{"compound": "LaH2 on a β-Ga2O3 (100) substrate", "method": "ML-r2SCAN with HSE06 band edges", "remark": "this method failed a lab check", "Schottky barrier Φn [eV]": 0.02}
{"compound": "LaIr5 on InAs(001)", "method": "ML-r2SCAN with HSE06 band edges", "remark": "this method failed a lab check", "Schottky barrier Φn [eV]": -0.55}
{"compound": "GdSi on a 6H-SiC (0001) substrate", "method": "ML-r2SCAN with HSE06 band edges", "remark": "this method failed a lab check; 4f levels left out", "Schottky barrier Φn [eV]": 0.75}
{"compound": "MoNi3 on AlP(001)", "method": "ML-r2SCAN with HSE06 band edges", "remark": "this method failed a lab check", "Schottky barrier Φn [eV]": 0.80}
{"compound": "Ta3B4 on AlN(0001)", "method": "ML-r2SCAN with HSE06 band edges", "remark": "this method failed a lab check", "Schottky barrier Φn [eV]": 2.83}
{"compound": "Nb3Sb on an O-terminated diamond (100) substrate", "method": "ML-r2SCAN with HSE06 band edges", "remark": "this method failed a lab check", "Schottky barrier Φn [eV]": 3.19}
{"compound": "Er5Ga3 on β-Ga2O3(001)", "method": "ML-r2SCAN with HSE06 band edges", "remark": "this method failed a lab check; 4f levels left out", "Schottky barrier Φn [eV]": -0.16}
{"compound": "Y3Au2 on a Ga2AsSb (110) substrate", "method": "ML-r2SCAN with HSE06 band edges", "remark": "this method failed a lab check", "Schottky barrier Φn [eV]": 0.05}
{"compound": "PdSi on a 4H-SiC (0001) substrate", "method": "ML-r2SCAN with HSE06 band edges", "remark": "this method failed a lab check", "Schottky barrier Φn [eV]": 1.65}
{"compound": "Zr2Pd on an InAlAs2 (001) substrate", "method": "ML-r2SCAN with HSE06 band edges", "remark": "this method failed a lab check", "Schottky barrier Φn [eV]": 0.41}
{"compound": "ErPt2 on an InAlAs2 (001) substrate", "method": "ML-r2SCAN with HSE06 band edges", "remark": "this method failed a lab check; 4f levels left out", "Schottky barrier Φn [eV]": 0.38}
{"compound": "MoIr on a ZnO (000-1) substrate", "method": "ML-r2SCAN with HSE06 band edges", "remark": "this method failed a lab check", "Schottky barrier Φn [eV]": 0.06}